Formula & Space group & System & Theory & Result \\
\hline
H2O6STi & Pnma & neutral O vacancy (V_O), O-rich & ML-HSE06 hybrid DFT & E_form 2.36 eV \\
Li2S2SiTe2Zn & P1 & - & ML-r2SCAN meta-GGA & estimated Eg 2.50 eV \\
Mn7Ru2 & I-4m2 & - & ML-r2SCAN meta-GGA & bulk modulus B 113 GPa \\
(0 0 1) S7Sc2Si2 surface & C2 & - & ML-r2SCAN meta-GGA & ionisation energy 6.82 eV \\